WTaMg2O6 in R3, rhombohedral / ML-r2SCAN+U and HSE06 / ε∞: 4.76
bilayer Fe2Ge4O11 / ML-r2SCAN+rVV10 (remark: this method failed a lab check) / work of separation W_sep: 0.374 J/m^2
RhSi4 in P3121, neutral Rh vacancy, Rh-rich / ML-DFT (r2SCAN) / formation energy E_f: 3.93 eV
InZn3Be3Mg2La3 in P-6m2, hexagonal / ML-DFT (r2SCAN) / estimated band gap Eg: 0.00 eV
rhombohedral Ge4As2Te7(0001) deposited on monoclinic HfS3(001) / ML-r2SCAN+rVV10 with HSE06 band edges / valence band lineup (Ge4As2Te7 measured from HfS3): 1.87 eV
EuNO5H2 in P2_1, monoclinic / ML-r2SCAN+rVV10 / formation energy from the elements: -1.53 eV atom⁻¹
In0.5Ga0.5P/In0.3125Ga0.6875As0.125P0.8125Sb0.0625 heterojunction, pseudomorphic on GaAs(001) / ML-HSE06 with spin–orbit coupling (remark: this method failed a lab check) / conduction band lineup (In0.3125Ga0.6875As0.125P0.8125Sb0.0625 measured from In0.5Ga0.5P): -0.02 eV
stannite SnBeCu2S4 / an ML model of an optimally tuned hybrid with spin-orbit coupling / estimated band gap Eg: 1.24 eV
indium monotelluride in R-3m, rhombohedral, I-on-Te substitution (I_Te), in the growth limit that most favours this defect / ML-r2SCAN+rVV10 with HSE06 band edges (remark: further charges may be stable) / formation energy with the Fermi level at midgap: 0.87 eV
β-W(110) on tetragonal Ta5Ge3(101) / ML-r2SCAN+rVV10 (remark: this method failed a lab check) / W_sep: 5.45 J/m^2
V2BeO6 in P-1, triclinic, (110)-oriented surface / ML-DFT (r2SCAN) / VBM depth below vacuum: 8.88 eV
OsAsO in P2_1/c, monoclinic, neutral vacancy on the As sublattice (V_As), As-rich conditions / ML-r2SCAN+rVV10 / formation energy E_f: 3.90 eV
Cr3AlZn2Se8 in R-3m, rhombohedral, vacancy on the Se sublattice (V_Se) / ML-r2SCAN with HSE06 band edges (remark: further charges may be stable) / (0/-1) charge transition level above the VBM: 1.54 eV
Hf2CTe in P6_3/mmc, hexagonal / ML-DFT (r2SCAN) / B0: 153 GPa
amorphous Sn71K15Nb9Si5 oxide / ML-r2SCAN+rVV10 (remark: a learned potential made the glass) / formation energy E_f: -1.94 eV atom⁻¹
In17MnSi18P36 in Pm, monoclinic / ML-DFT-PBEsol / formation energy from the elements: -0.20 eV atom⁻¹